Rough figures, taken from calculations and perturbed at random

- alpha-alumina, defect pair of Hf on the Al site and an O vacancy: approximate HSE transition level ε(+3/+2) measured from the VBM 2.34 eV
- alpha-quartz silica, defect pair of an O vacancy and an interstitial H atom: approximate HSE (remark: v_O–H_i(+3) is lower with its parts further apart; v_O–H_i(+3) may not be converged) transition level ε(+3/+1) measured from the VBM 0.92 eV
- monoclinic gallium oxide, defect pair of C on the O site and Ge on the Ga site: approximate HSE transition level ε(+1/0) measured from the VBM 2.97 eV
- hexagonal lanthanum oxide, defect pair of Hf on the La site and Zr on the La site: approximate HSE transition level ε(+2/0) measured from the VBM 4.13 eV